Machine-learning estimates, not calculations

## α-Al2O3, Ag_Al-N_i complex
estimated HSE06 results
pair binding energy at total charge 0: 1.9 eV

## monoclinic HfO2 (P21/c), arsenic substituting for oxygen paired with interstitial sodium
ML-estimated HSE06 results
remark: shallow levels aren't counted
+2/0 ionization level above the VBM: 2.2 eV

## 4H-SiC, nearest-neighbor pair of S substituting for Si and a B atom occupying a Si site
ML-estimated HSE06 results
binding energy of the complex formed via B_Si(-1) + S_Si(+1) → B_Si–S_Si(0): 0.72 eV

## wurtzite GaN, Hf on Ga's site next to K on Ga's site
ML-estimated HSE06 results
remark: shallow levels aren't counted
transition level above valence band (+1/0): 0.75 eV

## monoclinic ZrO2, Cd on Zr's site next to interstitial Cr
estimated HSE06 results
remark: shallow levels aren't counted
+2/+1 charge-state transition energy above the VBM: 0.57 eV